## Pt (111) (Fm-3m)/CuAl2 (101) (I4/mcm) junction
ML-r²SCAN+rVV10 results
remark: this method failed a lab check
W_sep: 4.67 J/m^2

## MgGe2O5 (space group P1, no. 1), evaluated at temperature T = 300 K
ML-r²SCAN results
lattice thermal conductivity without isotope scattering: 9.0 W m-1 K-1

## AlBeMnW2Nb2Si (space group P4/mbm, no. 127)
ML-r²SCAN results
bulk modulus B_0: 205 GPa

## AlF3 (01-12) (R-3c)/Cu2ZnSiS4 (010) (Pmn21) stack
ML-r²SCAN+rVV10 with HSE06 band edges results
valence-band offset (film minus the substrate): -6.74 eV

## InZn2Ag3 (space group Pnma, no. 62)
ML-r²SCAN results
bulk modulus B_0: 89 GPa

## Ba2GeO4 (space group P21/c), Pd on Ge's site
ML-HSE06 results
remark: further charges may be stable
(0/-) charge transition level above the VBM: 2.63 eV

## amorphous Ta52Hf41Ni7 oxide
ML-r²SCAN results
remark: a learned potential made the glass
static relative permittivity: 18.3

## Rb4Th2P6Se18 (space group P-1, no. 2), substitutional Cl on the Se site (Cl_Se)
ML-r²SCAN+rVV10 with HSE06 band edges results
remark: further charges may be stable
(+/0) charge transition level above the VBM: 1.12 eV

## junction between SrSnO3 and NaNbO3 on a (001) BiSc0.25In0.75O3 substrate
an ML model of a dielectric-dependent hybrid + spin-orbit coupling results
remark: this method failed a lab check
valence-band offset (first layer minus the second layer): -0.71 eV

## SnZnK2Te4 (space group Fddd, no. 70), temperature: 300
ML-r²SCAN+rVV10 results
κ_L (avg., isotopically pure, 300 K, r2SCAN-BTE): 0.48 W m-1 K-1

## Cu3Si2Bi3 (space group P1, no. 1)
ML-HSE06 results
estimated electronic band gap: 0.00 eV

## WGeON glass (28.9 at.% W, 4.7 at.% Ge, 7.3 at.% O and 59.1 at.% N)
ML-r²SCAN+rVV10 results
remark: a learned potential made the glass
gravimetric density: 8.91 g/cm3

## MnTe2 (space group Pbca), (001) surface
ML-r²SCAN+U results
ionisation energy: 5.00 eV

## MgZr2Ta (space group Pmmm), (010) surface
ML-r²SCAN results
work function φ: 3.63 eV

## tantalum zirconium hafnium oxide glass (Zr/(Ta+Zr+Hf) = 0.15, Hf/(Ta+Zr+Hf) = 0.1)
ML-r²SCAN with HSE06's shift results
remark: a learned potential made the glass; this method failed a lab check
estimated Tauc gap: 4.71 eV

## NbY3Ca3Si2O14 (space group P321, no. 150)
ML-HSE06 results
high-frequency dielectric constant ε_∞: 3.33